# Learned estimates of DFT results for materials that may not exist

With ML-r2SCAN with HSE06 band edges, we obtain for chromium replacing tantalum in gamma-tantalum oxynitride (in the growth that favours it most) (remark: further charges may be stable) a formation energy for EF in the middle of the band gap of 2.65 eV.